amorphous Hf86Zr8Nb6 oxide was studied in ML-r²SCAN with HSE06's shift (remark: a learned potential made the glass; this method failed a lab check), where its estimated band gap energy by the Tauc method equals 4.66 eV.